crystal, space group, theory, remark, result
C12H10Cu3Br3Y6, P-1, ML-HSE06, -, estimated electronic band gap 1.90 eV
Li3Sn2Si3P6, I-43m, ML-G0W0 with spin-orbit coupling, -, estimated electronic band gap 0.75 eV
"Pb0.5Ba0.5HfO3/Bi0.5La0.5GaO3 heterostructure, (001) orientation, at the in-plane lattice constant of BaTi0.75Ge0.25O3", -, an ML model of a dielectric-dependent hybrid + SOC, this method failed a lab check, Ev(Ba0.5Pb0.5HfO3) - Ev(La0.5Bi0.5GaO3) -0.11 eV
(0 0 1)-oriented Ni4FeGe surface, Cmme, ML-r²SCAN, -, work function φ 4.69 eV